titanium(IV) oxide (space group Pbcn), point defect Ta_Ti | ML-HSE06 (remark: further charges may be stable) | transition level above valence band (+1/0) 3.81 eV
W3MgBaK6O14 (space group Fm-3m), point defect Pr_K | ML-HSE06 (remark: further charges may be stable; 4f levels left out) | transition level above valence band (+1/0) 4.38 eV
Pr3BP2O9 (space group P2_1), point defect F_O | ML-r2SCAN with HSE06 band edges (remark: further charges may be stable; 4f levels left out) | transition level above valence band (+1/0) 2.60 eV
magnesium monoxide (space group Fm-3m), point defect Zn_Mg | ML-r2SCAN with HSE06 band edges (remark: further charges may be stable) | transition level above valence band (+1/0) 0.77 eV
InAgP2Se6 (space group P-31c), point defect F_Se | ML-r2SCAN+rVV10 with HSE06 band edges (remark: further charges may be stable) | transition level above valence band (+1/0) 0.78 eV
discandium trisulfide (space group P-1), point defect F_S | ML-HSE06 (remark: further charges may be stable) | transition level above valence band (+1/0) 2.23 eV
silver indium disulfide (space group P-3m1), point defect S_In | ML-r2SCAN with HSE06 band edges (remark: further charges may be stable) | transition level above valence band (+1/0) 0.49 eV
distrontium silicate (space group P2_1/c), point defect Ho_Sr | ML-DD-RSH-CAM (remark: further charges may be stable; 4f levels left out) | transition level above valence band (+1/0) 7.27 eV
PbNa4S4 (space group I-4m2), point defect N_S | ML-HSE06 (remark: further charges may be stable) | transition level above valence band (+1/0) 1.16 eV
Pd3Ga2S9 (space group P-1), point defect Va_S | ML-r2SCAN+rVV10 with HSE06 band edges (remark: further charges may be stable) | transition level above valence band (+1/0) 0.44 eV
SrCa2O3 (space group P-3m1), Mn on O's site | ML-r2SCAN with HSE06 band edges (remark: further charges may be stable) | transition level above valence band (+1/0) 2.97 eV
GaBa2SbO6 (space group Fm-3m), point defect F_O | ML-r2SCAN with HSE06 band edges (remark: further charges may be stable) | transition level above valence band (+1/0) 2.41 eV